Estimated by a model fitted to DFT

When Na at a site normally held by Al immediately neighbouring C at a site normally held by Al in alpha-Al2O3 in R-3c is calculated with ML-HSE06, the stabilization energy of the pair in C_Al(+1) + Na_Al(0) → C_Al–Na_Al(+1) is 1.69 eV.
We ran ML-HSE06 on the Ca_In-Sr_Zn pair in crystalline InGaZnO4, with Ga and Zn ordered in rows and found that its neutral-state association energy is 0.18 eV.
When a nearest-neighbor pair of interstitial N and a F_i interstitial in silicon is calculated with ML-estimated HSE06, the binding energy (positive if they attract) (Fermi level at the conduction band's bottom) is 1.47 eV.
We ran estimated HSE06 on the nearest-neighbour configuration of Hf occupying one Ge site and one Li atom in an interstitial position in quartz-type GeO2 and found that its pair binding energy (Hf_Ge(0) + Li_i(+1) → Hf_Ge–Li_i(+1)) is 0.16 eV.
We ran estimated HSE06 on a nearest-neighbor pair of P in place of one Zr atom and Nb in place of one Zr atom in monoclinic ZrO2 and found that its binding energy with the Fermi level at the conduction band's bottom is -0.16 eV.
We ran surrogate HSE06 on a nearest-neighbor pair of phosphorus replacing a silicon atom and gold in place of one silicon atom in 3C-SiC in F-43m and found that its binding energy (positive if they attract) (Au_Si(-2) + P_Si(+1) → Au_Si–P_Si(-1)) is 1.06 eV.
When a single As atom replacing O directly beside the Ga_i defect in β-Ga2O3 is calculated with ML-predicted HSE06, the E_B (neutral) is 2.7 eV.
When Mn substituting for Zn and the V_O defect side by side in B4 ZnO is calculated with ML-estimated HSE06, the binding energy when E_F lies at the valence band's top is -0.88 eV.